# ML estimates for real and hypothetical materials

According to ML-r2SCAN meta-GGA, crystalline NbN on amorphous HfSiO4 (remark: a learned potential made the glass; this method failed a lab check) has an effective work function of 3.91 eV.
At the ML-r2SCAN meta-GGA level, the Al2O3–Pt3Y interface (remark: a learned potential made the glass; this method failed a lab check) shows an effective work function of 4.55 eV.
At the ML-r2SCAN meta-GGA level, the HfO2–crystalline PdRu interface (remark: a learned potential made the glass; this method failed a lab check) shows an effective work function of 4.81 eV.
According to ML-r2SCAN meta-GGA, the ZrO2–crystalline Ru3Ti interface (remark: a learned potential made the glass; this method failed a lab check) has an effective work function of 4.17 eV.
At the ML-r2SCAN meta-GGA level, the HfO2–crystalline NbZrC2 interface, with 7 interfacial O atoms per nm² (remark: a learned potential made the glass; this method failed a lab check) shows an effective work function of 3.81 eV.
At the ML-r2SCAN meta-GGA level, the ZrO2–largely disordered Hf3Cr interface, with 2 interfacial O atoms per nm² (remark: a learned potential made the glass; this method failed a lab check) shows an effective work function of 3.56 eV.
At the ML-r2SCAN meta-GGA level, Mg3Ca on amorphous Al2O3 (remark: a learned potential made the glass; this method failed a lab check) shows an effective work function of 3.32 eV.
According to ML-r2SCAN meta-GGA, Pt3V on amorphous ZrO2 with 4.5 O/nm² between them (remark: a learned potential made the glass; this method failed a lab check) has an effective work function of 5.21 eV.